{"compound": "hexagonal MnBi(10-10)/hexagonal C(0001), lattice match 2", "method": "ML-r2SCAN+rVV10", "remark": "this method failed a lab check", "interface separation energy [J/m²]": 0.25}